Estimated by a model fitted to DFT

1. YPt2(110) [Fd-3m] on top of LaZn(100) [Pm-3m]: estimated r²SCAN+rVV10 work of separation 3.31 J/m2